Output of a DFT surrogate for possibly hypothetical materials (not simulated directly):

compound & symmetry & functional & visible transmittance T_vis at a film thickness of 10 nm [%] \\
\hline
BaTa2F11 & Ibam & ML-r²SCAN & 97 \\